These calculated values have been blurred a little, so none is exact

Within approximate DFT-HSE06, a defect pair of N incorporated on the O sublattice and Ti incorporated on the Hf sublattice in polar orthorhombic hafnium oxide (Pca21) is found to have a binding energy (positive if they attract) (between neutral defects) of 0.28 eV.